# Predictions of a model fitted to DFT for possibly hypothetical materials

BiAs₂Se₆ (C2/c, No. 15) by ML-r2SCAN+rVV10 => ħω_p 1.50 eV
Al₄IrSe₃ (P2/c, No. 13) by ML-r2SCAN+rVV10 => ħω_p 1.86 eV
Th₂Co₂In (R-3m, No. 166) by ML-DFT (r2SCAN) => ħω_p 3.24 eV
La₂Y₂Tl₃In₃Ge₄ (P4mm, No. 99) by ML-DFT (r2SCAN) => ħω_p 4.03 eV
Hf3Co2Ru (P4/mmm) by ML-DFT (r2SCAN) => ħω_p 3.94 eV
ZrNb₃Ir₄RhAu₂ (P1, No. 1) by ML-DFT (r2SCAN) => ħω_p 3.13 eV
Al₃Ga₇Fe₂₁Pd₂ (C2/m, No. 12) by ML-DFT (r2SCAN) => ħω_p 4.13 eV
Hf4Mn3Al4Cr2 (Pmm2) by ML-DFT (r2SCAN) => ħω_p 1.91 eV
Rh₅Ru₂Ga (I4/mcm, No. 140) by ML-DFT (r2SCAN) => ħω_p 3.97 eV
Gd₄Ga₂CN (P-3m1, No. 164) by ML-r2SCAN+rVV10 => ħω_p 3.12 eV
Sc2AuS (Cmcm) by ML-r2SCAN+rVV10 => ħω_p 3.48 eV
Co₁₈ReB₆Mo₄Ir₃Os₄ (P3, No. 143) by ML-DFT (r2SCAN) => ħω_p 1.99 eV